Estimates, from a fitted model

For each compound: ML-estimated forbidden gap [electron volts]; ML-estimated heat of formation [eV atom⁻¹]; ML-estimated melting temperature T_m [K]; ML-estimated Debye temperature [K]
CuGa0.23In0.77Te2, 1.06 -0.34 1041 200
Ba0.2Sr1.8ZnWO6, 3.65 -2.7 1908 360
Ba0.05Sr0.95Se, 3.85 -2.3 2190 260
La1.96As0.04S3, 2.74 -2.4 1984 300
Sr2MgZnSe4, 2.82 -1.7 1456 250
NaO6ScTe2, 4.21 -2.0 1210 310
Hg0.735Cd0.015Al2.1Ag0.2Te4, 1.41 -0.52 1104 180
Tb2Se3, 1.77 -2.1 1941 240
GePbO4, 2.26 -1.4 1306 430
BaMn5Se6Cl24, 3.01 -1.1 589 160
Cs2Li4Ba2O5, 4.22 -2.1 1166 250
Be0.36Al0.7P0.64S0.3, 2.49 -0.8 1952 550
K2In3Sb3Te12, 0.86 -0.38 773 140
Ca0.55Cd0.45O, 3.60 -2.4 2061 460
Al0.94Zn0.06Sb0.9Te0.1, 1.53 -0.29 1199 280
RbSrAsS4, 2.85 -1.2 1005 200
BaCu2SnTe4, 0.85 -0.64 1037 180
BaTe0.96S0.04, 3.20 -2.0 1980 170
Rh2CoSe4, 0.48 -0.44 1228 260
Cs1.5K0.5ZnGe3Te8, 1.13 -0.47 819 140
Sr5(Bi7O13)2, 2.80 -1.7 1249 220
Ga2FeS3.46O0.54, 1.83 -1.0 1370 310
SrCa3As2O9, 5.00 -2.7 1872 440
CaCe1.25Y0.75S4, 2.13 -2.4 1918 310
TlBr0.95I0.05, 2.73 -0.9 718 120
NaSmSe2, 2.85 -1.9 1669 240
Cd2In3Se8Tl3, 1.54 -0.58 983 150
YBSO2, 4.13 -2.8 1489 320
Rb2Si2Hg3Pd2S10, 2.19 -0.71 998 180
SmSbS4, 1.84 -1.1 1233 240
Sm3VON4, 1.84 -1.9 2048 390
Cd0.05In0.97Te0.03P0.95, 1.36 -0.33 1233 290